# Predictions of a model fitted to DFT

ML-DFT (r2SCAN) run on triclinic C13H10N2O8(0 0 1) slab (P-1, triclinic) finished: ionization potential = 6.37 eV
ML-DFT (r2SCAN) run on rhombohedral AsSiTe3 (R-3, rhombohedral) finished: electronic permittivity by r2SCAN = 16.9